Surrogate-model predictions

periclase (MgO), Al on Mg's site next to Cl on O's site
functional: ML-HSE06
complex binding energy for total charge +1: 0.02 eV

LiTaO3 (R3c), interstitial B diffusion, rhombohedral, charge -1
functional: ML-r2SCAN
rate-limiting migration barrier: 1.36 eV

BN (F-43m), single Mn atom replacing B paired with F at a site normally held by N at nearest-neighbour distance
functional: estimated HSE06
binding energy (positive if they attract) (F_N(+2) + Mn_B(0) → F_N–Mn_B(+2)): 1.36 eV

2H-WSe2 (P63/mmc), F on Se's site next to Mo on W's site
functional: surrogate HSE06
binding energy (positive if they attract) (F_Se(-1) + Mo_W(0) → F_Se–Mo_W(-1)): 0.16 eV